Properties predicted by machine learning for possibly hypothetical materials (not simulated directly)

When AuAlCr4S8 (P3m1, trigonal) is calculated with ML-r2SCAN meta-GGA, the high-frequency relative permittivity is 9.4.

We ran ML-r2SCAN meta-GGA on LiGaSi2C3 (Cmc21, orthorhombic) and found that its ε_∞ (r2SCAN) is 6.95.

We ran ML-r2SCAN meta-GGA on Si3O4 (C222) and found that its high-frequency relative permittivity is 3.42.

We ran ML-r2SCAN and r2SCAN+rVV10 on NaAg2AsS4 (I-42m, tetragonal) and found that its high-frequency relative permittivity is 6.05.

We ran ML-r2SCAN+U and HSE06 on La2Cu2O5 (P41212, tetragonal) and found that its high-frequency relative permittivity is 4.63.

We ran ML-r2SCAN meta-GGA on Rb3AuO (rubidium auride oxide) (Pnma, orthorhombic) and found that its ε_∞ (r2SCAN) is 4.05.

When C12H12HoNaO12 (C2221) is calculated with ML-r2SCAN+rVV10 and HSE06, the high-frequency relative permittivity is 2.69.

When Mg4TiMn2RuN8 (Cc, monoclinic) is calculated with ML-r2SCAN meta-GGA, the high-frequency relative permittivity is 12.5.

When KLi7Hg4Ge4O16 (C2/c, monoclinic) is calculated with ML-r2SCAN meta-GGA, the ε_∞ (r2SCAN) is 3.56.

We ran ML-r2SCAN meta-GGA on Fe3NbSe4 (P-43m) and found that its ε_∞ (r2SCAN) is 8.4.

When Ca3WO6 (tricalcium tungstate) (Cc, monoclinic) is calculated with ML-HSE06 hybrid DFT, the high-frequency relative permittivity is 3.69.

We ran ML-r2SCAN meta-GGA on ScPoI (Pmmn, orthorhombic) and found that its ε_∞ (r2SCAN) is 8.1.

We ran ML-HSE06 hybrid DFT on Mg4As2O (Fm-3c, cubic) and found that its high-frequency relative permittivity is 7.96.

We ran ML-r2SCAN meta-GGA on Be2SnGeP4 (I-4, tetragonal) and found that its ε_∞ (r2SCAN) is 9.8.

We ran ML-r2SCAN and r2SCAN+rVV10 on MgC2O4·3H2O (P-1, triclinic) and found that its high-frequency relative permittivity is 2.28.

We ran ML-HSE06 hybrid DFT on Rb2Ni5O13 (I4mm, tetragonal) and found that its high-frequency relative permittivity is 4.63.